Neural-network predictions:

| Compound | Space group | Case | Theory | Close anti-site pair energy [eV] |
|---|---|---|---|---|
| Sb<sub>2</sub>P<sub>3</sub>N<sub>7</sub> | C2/c | (Sb_P + P_Sb) defect complex, charge: 0 | ML-r²SCAN | 3.60 |
| NdLa7O12 | I212121 | Nd and La on each other's sites, charge: 0 | ML-r²SCAN | -0.21 |